Q: What does ML-r2SCAN, averaged at 300 K, over all directions give for CaBeZr₂N₄ [Cmcm, #63]?
A: The direction-averaged hole mass is 0.97 m₀.